Neural-network predictions (not first-principles results)

Within ML-r2SCAN meta-GGA, non-crystalline 36TiO2-34PbO-30ZrO2 (mol%) (remark: a learned potential made the glass) is found to have a dielectric constant κ (static) of 25. Within ML-r2SCAN meta-GGA, amorphous Ta39C33Ge28 oxide (remark: a learned potential made the glass) is found to have a dielectric constant κ (static) of 10. amorphous Ge40Se51Te9 was studied in ML-r2SCAN meta-GGA (remark: a learned potential made the glass), where its dielectric constant κ (static) equals 14. Within ML-r2SCAN meta-GGA, non-crystalline 71.8SiO2-28.2In2O3 (mol%) (remark: a learned potential made the glass) is found to have a dielectric constant κ (static) of 8. Within ML-r2SCAN meta-GGA, non-crystalline 59ZnO-33SnO2-8ZrO2 (mol%) (remark: a learned potential made the glass) is found to have a dielectric constant κ (static) of 15. amorphous Ge8Se90S2 was studied in ML-r2SCAN meta-GGA (remark: a learned potential made the glass), where its dielectric constant κ (static) equals 8. Within ML-r2SCAN meta-GGA, amorphous Fe42Zn39Hf19 oxide (remark: a learned potential made the glass) is found to have a dielectric constant κ (static) of 16. Within ML-r2SCAN meta-GGA, non-crystalline Ge26As31S43 (remark: a learned potential made the glass) is found to have a dielectric constant κ (static) of 11. Within ML-r2SCAN meta-GGA, non-crystalline 50.4Al2O3-36.1SiO2-13.5ZrO2 (mol%) (remark: a learned potential made the glass) is found to have a dielectric constant κ (static) of 8. amorphous Hf87Al13 oxynitride with 41% N was studied in ML-r2SCAN meta-GGA (remark: a learned potential made the glass), where its dielectric constant κ (static) equals 22. Within ML-r2SCAN meta-GGA, amorphous In80Sn10Al10 oxide (remark: a learned potential made the glass) is found to have a dielectric constant κ (static) of 15. amorphous Te69Nb24Si7 oxide was studied in ML-r2SCAN meta-GGA (remark: a learned potential made the glass), where its dielectric constant κ (static) equals 23. non-crystalline 69SiO2-24GeO2-7CaO (mol%) was studied in ML-r2SCAN meta-GGA (remark: a learned potential made the glass), where its dielectric constant κ (static) equals 4.9. non-crystalline 44.8HfO2-21.2Al2O3-33.9BaO (mol%) was studied in ML-r2SCAN meta-GGA (remark: a learned potential made the glass), where its dielectric constant κ (static) equals 13. Within ML-r2SCAN meta-GGA, non-crystalline 27.4Al2O3-40.8HfO2-31.8ZrO2 (mol%) (remark: a learned potential made the glass) is found to have a dielectric constant κ (static) of 16. amorphous In76W24 oxide was studied in ML-r2SCAN meta-GGA (remark: a learned potential made the glass), where its dielectric constant κ (static) equals 17. Within ML-r2SCAN meta-GGA, amorphous Al47Ta27Zn22Mg4 oxide (remark: a learned potential made the glass) is found to have a dielectric constant κ (static) of 12. Within ML-r2SCAN meta-GGA, amorphous Si81Y19 oxynitride with 11% N (remark: a learned potential made the glass) is found to have a dielectric constant κ (static) of 6.7. non-crystalline 57.3SiO2-38.5SnO2-4.2Al2O3 (mol%) was studied in ML-r2SCAN meta-GGA (remark: a learned potential made the glass), where its dielectric constant κ (static) equals 7.1. Within ML-r2SCAN meta-GGA, amorphous Si38Al35La14N13 oxide (remark: a learned potential made the glass) is found to have a dielectric constant κ (static) of 8. non-crystalline Ge30Te61Sb9 was studied in ML-r2SCAN meta-GGA (remark: a learned potential made the glass), where its dielectric constant κ (static) equals 33. Within ML-r2SCAN meta-GGA, non-crystalline Ge52Sb14S23Te11 (remark: a learned potential made the glass) is found to have a dielectric constant κ (static) of 25. non-crystalline 61.3Ta2O5-29ZrO2-9.7SnO2 (mol%) was studied in ML-r2SCAN meta-GGA (remark: a learned potential made the glass), where its dielectric constant κ (static) equals 19. non-crystalline Si0.89Al0.11O0.385N1.04 was studied in ML-r2SCAN meta-GGA (remark: a learned potential made the glass), where its dielectric constant κ (static) equals 8.